A fitted model's guesses for real and hypothetical materials (not calculations)

BaCu₃NbO₅ (Pc, no. 7) by ML-r2SCAN meta-GGA → bulk modulus 74 GPa
YIr2 (Fd-3m), (111) surface by ML-GGA-PBEsol → work function 3.1 eV
Mo₃Ag/a-Al₂O₃ stack by ML-r2SCAN meta-GGA (remark: a learned potential made the glass) → unrelaxed work of separation 1.1 J/m²
Bi₂₅GaO₃₉ (P1, no. 1), Ni_Ga by ML-r2SCAN with HSE06 band edges (remark: further charges may be stable) → transition level above valence band (0/-1) 1.9 eV
YCrB₄ (Pbam, no. 55) by ML-r2SCAN meta-GGA → bulk modulus 206 GPa
NbFeO₄ (Cmcm, no. 63) by ML-r2SCAN+U and HSE06 → electronic permittivity 4.6
Ag₂BeSiTeSe₃ (P1, no. 1), Si_Te, in the growth that favours it most by ML-r2SCAN with HSE06 band edges (remark: further charges may be stable) → formation energy with Fermi level in mid gap 2.4 eV
Rb3TiHgPdF12 (R-3) by ML-r2SCAN meta-GGA → formation energy -2.7 eV/atom
SiAs₃ (R-3m, no. 166) by ML-r2SCAN meta-GGA (remark: without LO-TO splitting) → highest zone-center phonon frequency 397 cm-1
LiGa₃ (P-1, no. 2) by ML-r2SCAN+rVV10 → shear modulus 32 GPa
La₂SiO₅(10-1) [P2₁/c]/TiO₂(112) [I4₁/amd] heterostructure by ML-r2SCAN+rVV10 with HSE06 band edges → valence offset (film less substrate) 0.4 eV
LaPdGa₂P (Imm2, no. 44) by ML-r2SCAN meta-GGA → plasma frequency 3.6 eV
AlO₀.₆₁N₀.₅₉ glass by ML-r2SCAN+rVV10 (remark: a learned potential made the glass) → Young's modulus 201 GPa
Zr₉V₂AsN₉(10-1) slab (C2/m, no. 12) by ML-r2SCAN meta-GGA → surface energy 1.5 J/m2
rhodium containing dissolved aluminum at 750 kelvin by ML-r2SCAN meta-GGA → free energy of segregation to grain boundaries -0.2 eV
amorphous Si49Mg33Ni18 oxide by ML-r2SCAN with HSE06's shift (remark: a learned potential made the glass; this method failed a lab check) → predicted Tauc gap 5.1 eV
Mg₂Pt₄AlSi₃ (P-4m2, no. 115) by ML-r2SCAN meta-GGA → plasma frequency 4.8 eV
ScZr2O3 (P-62m), (11-21) surface by ML-GGA-PBEsol → surface energy 1.6 J/m2
AgHgSb(331) slab (F-43m, no. 216) by ML-r2SCAN meta-GGA → surface energy 0.4 J/m2
NaGa₂AgB₄S₁₀(100) slab (I-4, no. 82) by ML-r2SCAN meta-GGA → ionization energy 5.9 eV
Ga₀.₁₂₅In₀.₈₇₅As/InP₀.₃₇₅As₀.₆₂₅ interface, coherently strained to (001)-oriented GaSb by ML-HSE06+SOC (remark: this method failed a lab check) → electron barrier from the first layer into the second 0.2 eV
C₂₈H₁₈Cl₆ (P1, no. 1) by ML-r2SCAN+rVV10 → hole mass 7 m_e
langasite-type Sr₃Fe₃TaSi₂O₁₄ by ML-r2SCAN+U, with HSE06's ε∞ → static dielectric constant 18
Sr₂AuGe (P2₁/m, no. 11) by ML-r2SCAN meta-GGA → plasma frequency 2.5 eV